Neural-network predictions for materials that may not exist.

With ML-r2SCAN+rVV10, we obtain for amorphous 90.1TiO2–6.6Ta2O5–3.3La2O3 (mol%) (remark: a learned potential made the glass) an elastic modulus of 116 GPa.